Estimated by a model fitted to DFT

rutile GeO2 (P42/mnm), complex of substitutional Na on the Ge sublattice and Nb at a Ge site; ML-predicted HSE06 (remark: shallow levels aren't counted); transition level above valence band (-1/-2) 1.42 eV
InGaZnO4 (P2/m), Na replacing a Zn atom next to Sc on the Zn site, an ordered alloy; ML-estimated HSE06 (remark: shallow levels aren't counted); +1/0 charge-state transition energy above the VBM 0.11 eV
fluorite CaF2, Ta on Ca's site next to a vacancy of Ca; ML-HSE06; defect-pair binding energy for Ta_Ca(+3) + v_Ca(-1) → Ta_Ca–v_Ca(+2) 1.55 eV
wurtzite GaN (P63mc), O on N's site next to interstitial O; ML-predicted HSE06; binding energy (positive if they attract) (between neutral defects) 1.36 eV
diamond-cubic Ge, vacancy-mediated vanadium diffusion on the germanium sublattice, q=-1; estimated DFT-r2SCAN; migration barrier 1.4 eV
sinoite (Si2N2O), B_Si substitution next to substitutional Be on the Si sublattice; ML-estimated HSE06 (remark: shallow levels aren't counted); ε(-1/-2) referenced to the valence band edge 2.12 eV
wurtzite ZnO, Au_int in charge state -1; estimated r2SCAN; kinetic barrier to long-range diffusion 0.95 eV
α-Al2O3, Ag_Al-Se_O pair; ML-HSE06; complex binding energy, Ag_Al(0) + Se_O(+2) → Ag_Al–Se_O(+2) 2.71 eV